{"formula": "Hf–Ca–Ta–O glass (19.6 at.% Hf, 11.6 at.% Ca, 5.1 at.% Ta and 63.6 at.% O)", "xc": "ML-r2SCAN+rVV10", "remark": "a learned potential made the glass", "average cation coordination number": 6.20}
{"formula": "YPt6Rh6", "sg": "Immm", "xc": "ML-r²SCAN", "total DOS at the Fermi energy [per eV per atom]": 1.16}
{"formula": "Sr3In2N4", "sg": "Pnna", "xc": "ML-r²SCAN", "vibrational free energy F_vib at T = 1000 K [meV atom⁻¹]": -322}
{"formula": "Mg2GdTaO6", "sg": "R3", "xc": "ML-r²SCAN", "maximum energy harvesting figure of merit [GPa]": 4.89}